Values estimated by a neural network for materials that may not exist.

With ML-r2SCAN with HSE06 band edges, we obtain for a chromium-on-potassium antisite defect in Cr₂Tl₃KO₈ (P-3m1) (growth conditions giving the lowest defect formation energy) (remark: further charges may be stable) a defect formation energy E^f for a mid-gap Fermi level of 1.90 eV.

With ML-r2SCAN with HSE06 band edges, we obtain for Nb on Hf's site in Ag3HfF7 (Cm) (in the growth that favours it most) (remark: further charges may be stable) a defect formation energy E^f for a mid-gap Fermi level of 1.34 eV.

Calculations on O vacancy in K4ThMo4O16 (C2/c) (in the growth that favours it most) with ML-r2SCAN with HSE06 band edges (remark: further charges may be stable) yield a defect formation energy E^f for a mid-gap Fermi level of 0.44 eV.

With ML-r2SCAN with HSE06 band edges, we obtain for Ag on Na's site in AgNaAl2Se4 (I-42m) (in the growth that favours it most) (remark: further charges may be stable) a defect formation energy E^f for a mid-gap Fermi level of -0.08 eV.

Calculations on interstitial strontium in SrCsBr₃ (P6₃/mmc) (growth conditions giving the lowest defect formation energy) with ML-r2SCAN+rVV10 with HSE06 band edges (remark: further charges may be stable) yield a defect formation energy E^f for a mid-gap Fermi level of -0.72 eV.

With ML-r2SCAN with HSE06 band edges, we obtain for a fluorine dopant on a tellurium site in ordered ZnTe₀.₂₅Se₀.₇₅ (P-43m) (growth conditions giving the lowest defect formation energy) (remark: further charges may be stable) a defect formation energy E^f for a mid-gap Fermi level of 1.14 eV.

Calculations on the indium interstitial in PbCa₃Se₄ (R-3m) (growth conditions giving the lowest defect formation energy) with ML-r2SCAN with HSE06 band edges (remark: further charges may be stable) yield a defect formation energy E^f for a mid-gap Fermi level of 2.13 eV.

Calculations on a potassium dopant on a barium site in BaZnCO₃F₂ (P6₃/m) (growth conditions giving the lowest defect formation energy) with ML-r2SCAN with HSE06 band edges (remark: further charges may be stable) yield a defect formation energy E^f for a mid-gap Fermi level of -0.64 eV.

Calculations on a gold dopant on a calcium site in BeCaSi₂Sb₄ (I-4) (growth conditions giving the lowest defect formation energy) with ML-r2SCAN+rVV10 with HSE06 band edges (remark: further charges may be stable) yield a defect formation energy E^f for a mid-gap Fermi level of 0.59 eV.

With ML-r2SCAN with HSE06 band edges, we obtain for a chromium-on-silicon antisite defect in CrSi₂ (P6₂22) (growth conditions giving the lowest defect formation energy) (remark: further charges may be stable) a defect formation energy E^f for a mid-gap Fermi level of 2.15 eV.

Calculations on a silicon-site vacancy in CdBeSi₂As₄ (I-4) (growth conditions giving the lowest defect formation energy) with ML-r2SCAN+rVV10 with HSE06 band edges (remark: further charges may be stable) yield a defect formation energy E^f for a mid-gap Fermi level of 1.74 eV.

With an ML model of the study of a defect (r2SCAN, against HSE06's band edges), we obtain for a fluorine dopant on an oxygen site in PtO₂ (P3₂21) (remark: further charges may be stable) a ΔH_f of the defect at E_F = E_VBM + E_g/2 in its most favorable growth limit of 1.20 eV.

Calculations on N on S's site in SiS2 (P21/c) (in the growth that favours it most) with ML-r2SCAN with HSE06 band edges (remark: further charges may be stable) yield a defect formation energy E^f for a mid-gap Fermi level of 1.73 eV.

Calculations on Bi on S's site in LaS2 (Pnma) (in the growth that favours it most) with ML-r2SCAN with HSE06 band edges (remark: further charges may be stable) yield a defect formation energy E^f for a mid-gap Fermi level of 1.75 eV.

With an ML model of the study of a defect (r2SCAN+rVV10, against HSE06's band edges), we obtain for interstitial H in Cs4Te3Se (P2/m) (remark: further charges may be stable) a ΔH_f of the defect at E_F = E_VBM + E_g/2 in its most favorable growth limit of 0.87 eV.

With ML-r2SCAN with HSE06 band edges, we obtain for an oxygen-site vacancy in VDyO₄ (R32) (growth conditions giving the lowest defect formation energy) (remark: further charges may be stable) a defect formation energy E^f for a mid-gap Fermi level of 0.34 eV.

Calculations on Te on Se's site in CdAg2SnTe3Se2 (Pc) (in the growth that favours it most) with ML-r2SCAN+rVV10 with HSE06 band edges (remark: further charges may be stable) yield a defect formation energy E^f for a mid-gap Fermi level of -0.05 eV.

With ML-r2SCAN with HSE06 band edges, we obtain for an arsenic dopant on a silicon site in Zn₂SiO₄ phase II (growth conditions giving the lowest defect formation energy) (remark: further charges may be stable) a defect formation energy E^f for a mid-gap Fermi level of -0.03 eV.

With ML-r2SCAN with HSE06 band edges, we obtain for interstitial O in Ba2La4Tb4Pt2O15 (P21/c) (in the growth that favours it most) (remark: further charges may be stable) a defect formation energy E^f for a mid-gap Fermi level of 0.08 eV.

Calculations on a fluorine dopant on a selenium site in Al₂ZnSe₄ (I-4) (growth conditions giving the lowest defect formation energy) with ML-r2SCAN with HSE06 band edges (remark: further charges may be stable) yield a defect formation energy E^f for a mid-gap Fermi level of 1.55 eV.

Calculations on an oxygen dopant on an antimony site in GaSb (P6₃mc) (growth conditions giving the lowest defect formation energy) with ML-r2SCAN+rVV10 with HSE06 band edges (remark: further charges may be stable) yield a defect formation energy E^f for a mid-gap Fermi level of 2.54 eV.

With an ML model of the study of a defect (r2SCAN, against HSE06's band edges), we obtain for the copper interstitial in In₂O₃ (Ia-3) (remark: further charges may be stable) a ΔH_f of the defect at E_F = E_VBM + E_g/2 in its most favorable growth limit of 0.84 eV.

With ML-r2SCAN with HSE06 band edges, we obtain for a bismuth dopant on a tin site in SnTiCa₂Si₂O₁₀ (P-1) (growth conditions giving the lowest defect formation energy) (remark: further charges may be stable) a defect formation energy E^f for a mid-gap Fermi level of 0.97 eV.

Calculations on a lithium dopant on a magnesium site in ordered Mg₀.₇₅Zn₀.₂₅O (P-43m) (growth conditions giving the lowest defect formation energy) with ML-r2SCAN with HSE06 band edges (remark: further charges may be stable) yield a defect formation energy E^f for a mid-gap Fermi level of 0.79 eV.

With an ML model of the study of a defect (r2SCAN, against HSE06's band edges), we obtain for the chlorine interstitial in TaZn₂N₃ (Cmc2₁) (remark: further charges may be stable) a ΔH_f of the defect at E_F = E_VBM + E_g/2 in its most favorable growth limit of 5.54 eV.

Calculations on a chlorine dopant on an oxygen site in Ga₄SrO₇ (Pmn2₁) (growth conditions giving the lowest defect formation energy) with ML-r2SCAN with HSE06 band edges (remark: further charges may be stable) yield a defect formation energy E^f for a mid-gap Fermi level of -0.05 eV.

With ML-r2SCAN+rVV10 with HSE06 band edges, we obtain for Te vacancy in InTe (P63/mmc) (in the growth that favours it most) (remark: further charges may be stable) a defect formation energy E^f for a mid-gap Fermi level of 1.42 eV.

Calculations on the tellurium interstitial in TiO₂ (Pnma) with an ML model of the study of a defect (r2SCAN, against HSE06's band edges) (remark: further charges may be stable) yield a ΔH_f of the defect at E_F = E_VBM + E_g/2 in its most favorable growth limit of 1.68 eV.

Calculations on interstitial oxygen in Ca₁₁B₁₄O₃₂ (C2) with an ML model of the study of a defect (r2SCAN, against HSE06's band edges) (remark: further charges may be stable) yield a ΔH_f of the defect at E_F = E_VBM + E_g/2 in its most favorable growth limit of 0.58 eV.

Calculations on a copper dopant on a germanium site in ordered Ge₀.₁₂₅Si₀.₈₇₅ (P-43m) (growth conditions giving the lowest defect formation energy) with ML-r2SCAN with HSE06 band edges (remark: further charges may be stable) yield a defect formation energy E^f for a mid-gap Fermi level of 2.36 eV.

With ML-r2SCAN+rVV10 with HSE06 band edges, we obtain for a calcium dopant on a barium site in TiBa₂S₄ (Pnma) (growth conditions giving the lowest defect formation energy) (remark: further charges may be stable) a defect formation energy E^f for a mid-gap Fermi level of 0.57 eV.

Calculations on a germanium dopant on a bismuth site in anti-K2NiF4-type Bi₂Ca₄O with an ML model of the study of a defect (r2SCAN+rVV10, against HSE06's band edges) (remark: further charges may be stable) yield a ΔH_f of the defect at E_F = E_VBM + E_g/2 in its most favorable growth limit of 0.11 eV.